crystal	space group	method	VB1–VB2 splitting [eV]
orthorhombic YAuSnS$_{3}$	Cmcm, #63	ML-r2SCAN	0.40
trigonal MgMoO$_{4}$	P3$_{1}$21, #152	ML-r2SCAN	0.00